Read every value below as a machine-learned estimate of what the stated method would give, not as a calculation or measurement. Some random noise has been added.

Result for a Na atom occupying a Si lattice site next to an Al atom occupying a Si lattice site in zinc-blende SiGe (atomically ordered alloy), surrogate HSE06 level, binding energy (positive if they attract) (between neutral defects): 0.5 eV.
Within surrogate HSE06, the binding energy (positive if they attract) (between neutral defects) for Nb on Ge's site next to interstitial Na in zinc-blende SiGe (F-43m, an ordered alloy) comes to 0.8 eV.
Entry for a Cd–Ti defect pair (Cd<sub>Si</sub>–Ti<sub>i</sub>) in Si: surrogate HSE06 binding energy (positive if they attract) (between neutral defects) = 2.2 eV.
Note on the calcium–magnesium complex (Ca_Si–Mg_Ge) in zinc-blende SiGe (ordered mixed crystal): binding energy of the complex for neutral defects (energy released on pairing) with surrogate HSE06 is 2.9 eV.
Next is the Li interstitial bound to a monovacancy with four Sb substituted in its first shell in diamond-cubic germanium (remark: all defects neutral), where surrogate HSE06 puts the interstitial trapping energy at 0.9 eV.
For reference, the surrogate HSE06 pair binding energy (energy cost of separating the pair) for neutral defects for a Mn–Cd defect pair (Mn(i)–Cd(Si)) in diamond cubic silicon is 2.07 eV.
We report the surrogate HSE06 trap binding energy (last interstitial only, all species neutral, positive if trapped) for B at an interstitial site bound to a monovacancy with three S substituted in its first shell in diamond cubic elemental silicon as 1.5 eV.
Using surrogate HSE06, we find that the interstitial trapping energy for interstitial Pt bound to the Te4V cluster in α-Ge (remark: all defects neutral) is about 1.1 eV.
Surrogate HSE06 predicts the binding energy Eb for neutral defects (positive if bound) for a defect pair of a N interstitial and a substitutional Se dopant in silicon-I to be 1.0 eV.
Note that the surrogate HSE06 complex binding energy (neutral pair from neutral constituents, energy cost of separating the pair) for Mn on Ge's site next to interstitial Sc in zinc-blende SiGe (F-43m, an ordered alloy) is 2.53 eV.
